Rough figures, taken from calculations and perturbed at random.

Applied to Pmmn CuTe(001) on Pnma HfSi(001), approximate r²SCAN+rVV10 gives the work of separation as about 1.62 J/m².
In the approximate r²SCAN+rVV10 description of BL ZnIn2S4 (SG #160) (remark: this method failed a lab check: work of separation), the work of separation is about 0.14 J/m².
Turning to an orthorhombic CuTe(001)/orthorhombic AlInN2(010) [wurtzite (10-10)] stack (remark: this method failed a lab check: work of separation), the approximate r²SCAN+rVV10 work of separation amounts to 0.44 J/m².
For reference, the approximate r²SCAN+rVV10 work of separation for a rhombohedral Ti2O3(0001)/tetragonal BaSe3(100) stack (remark: this method failed a lab check: work of separation) is 2.12 J/m².
Using approximate r²SCAN+rVV10, we find that the work of separation for a tetragonal CdZnTe2(001) [zincblende (100)]/skutterudite IrAs3(100) stack is 0.94 J/m².
As for Pnma Pt3Ge2(100) on Pm-3m LuPd(110), the work of separation with approximate r²SCAN+rVV10 comes out at 3.53 J/m².
Question: For P21212 Pd7Se4(110) on I4/mmm TiH2(101), what is the work of separation in approximate r²SCAN+rVV10? Answer: 2.1 J/m².
Here the work of separation for a monoclinic Sr2B2O5(001)/cubic TiPtSn(110) stack is given by approximate r²SCAN+rVV10 as 1.1 J/m².
What does approximate r²SCAN+rVV10 give for the work of separation of a MAX-phase V2GaC(0001)/fcc Au(111) stack? 4.6 J/m².
Using approximate r²SCAN+rVV10, we find that the work of separation for P-31c Ti6O(0001) on P-6m2 TaN(11-20) is about 5.17 J/m².
The approximate r²SCAN+rVV10 functional places the work of separation for a hexagonal Mg(10-11)/hexagonal Ru7B3(10-10) stack at 3.39 J/m².
Note that the approximate r²SCAN+rVV10 work of separation for I41md NbAs(103) on Fddd Ag2SeO4(111) (remark: this method failed a lab check: work of separation) is about 1.43 J/m².
System: a hexagonal K3Bi(10-11)/tetragonal K2HgO2(101) stack; functional: approximate r²SCAN+rVV10; work of separation: 0.46 J/m².
Next is a monoclinic TaTe2(20-1)/C49 ZrSi2(010) stack, where approximate r²SCAN+rVV10 puts the work of separation at about 1.62 J/m².
Based on approximate r²SCAN+rVV10, the work of separation for a cubic MgPd(110)/cubic PbSe(110) stack (remark: this method failed a lab check: work of separation) is estimated at 1.31 J/m².
